Rough figures, taken from calculations and perturbed at random

[approximate HSE06] monoclinic HfO2 (P21/c), Al on Hf's site next to interstitial H: +1/0 ionization level above the VBM = 0.33 eV